Mg2N2F (space group No. 15), temp. 300 K | ML-DFT-r2SCAN | upper cut-off frequency enclosing 50% of the integrated spectral thermal conductivity κ(ω): 113 1/cm